{"compound": "H13IO2Se22", "space_group": "P-1", "method": "ML-r2SCAN+rVV10", "effective hole mass [m_0]": 4}
{"compound": "PuO2(SeO3)", "space_group": "P21/m", "method": "ML-r2SCAN+rVV10", "effective hole mass [m_0]": 5}
{"compound": "HLuO12P4", "space_group": "R3m", "method": "ML-r2SCAN", "effective hole mass [m_0]": 11}
{"compound": "Cs8Ni3O8", "space_group": "Pnma", "method": "ML-r2SCAN+U", "effective hole mass [m_0]": 31}
{"compound": "HoMoNaNiO6", "space_group": "P21", "method": "ML-r2SCAN+U", "effective hole mass [m_0]": 6}
{"compound": "GeMg3O5", "space_group": "Pmma", "method": "ML-r2SCAN", "effective hole mass [m_0]": 2.5}
{"compound": "Cs3KTl2H6", "space_group": "P-3m1", "method": "ML-r2SCAN+rVV10", "effective hole mass [m_0]": 0.6}
{"compound": "BaBi2CaO12Sm2Sr2", "space_group": "P1", "method": "ML-r2SCAN+rVV10, averaged at 300 K", "avg. m_h* [m_0]": 4}
{"compound": "ClCuO4Rb2Zn2", "space_group": "R-3m", "method": "ML-r2SCAN", "effective hole mass [m_0]": 3.1}
{"compound": "Mg22Mn3Ni5O32", "space_group": "P1", "method": "ML-r2SCAN+U", "effective hole mass [m_0]": 12}
{"compound": "Cd2O3SiSr2Te3", "space_group": "P6322", "method": "ML-r2SCAN", "effective hole mass [m_0]": 0.8}
{"compound": "S2Sc2Te", "space_group": "Immm", "method": "ML-r2SCAN+rVV10", "effective hole mass [m_0]": 0.4}
{"compound": "Mg2Na14Te9", "space_group": "P-1", "method": "ML-r2SCAN+rVV10", "effective hole mass [m_0]": 2.4}
{"compound": "Am4Ca3Cl24Fe2", "space_group": "C2/m", "method": "ML-r2SCAN+U+rVV10", "effective hole mass [m_0]": 12}
{"compound": "F5K4Na", "space_group": "Cmm2", "method": "ML-r2SCAN", "effective hole mass [m_0]": 9}
{"compound": "CeKLi2Sb2", "space_group": "P-3m1", "method": "ML-HSE06 + SOC", "effective hole mass [m_0]": 1.9}
{"compound": "K2MoO3(C2O4)·H2O", "space_group": "P21/c", "method": "ML-r2SCAN+U+rVV10", "effective hole mass [m_0]": 20}
{"compound": "Na3O4V", "space_group": "I-42m", "method": "ML-r2SCAN", "effective hole mass [m_0]": 8}
{"compound": "Mg4MnTe5", "space_group": "C2/m", "method": "ML-r2SCAN", "effective hole mass [m_0]": 0.6}
{"compound": "Br4CdKRb", "space_group": "P21/m", "method": "ML-r2SCAN+rVV10", "effective hole mass [m_0]": 1.4}
{"compound": "NaNbO3", "space_group": "P4mm", "method": "ML-r2SCAN", "effective hole mass [m_0]": 1.8}
{"compound": "K3Na2RhO9", "space_group": "P-3m1", "method": "ML-r2SCAN", "effective hole mass [m_0]": 7}
{"compound": "Se6ThW2", "space_group": "P3m1", "method": "ML-r2SCAN+rVV10", "effective hole mass [m_0]": 1.2}
{"compound": "SSb4SnTe6", "space_group": "P-3m1", "method": "ML-r2SCAN+rVV10", "effective hole mass [m_0]": 0.16}